Values estimated by a neural network for real and hypothetical materials (not first-principles results).

formula & functional & remark & work of separation [J/m^2] \\
\hline
zinc-blende ZnTe(100)/δ-NbN(100) junction & ML-r2SCAN+rVV10 & this method failed a lab check & 0.88 \\
monoclinic BaBiO$_3$(10$\bar{1}$)/tetragonal AlInP$_2$(100) [zincblende (110)] junction & ML-r2SCAN+rVV10 & this method failed a lab check & 2.27 \\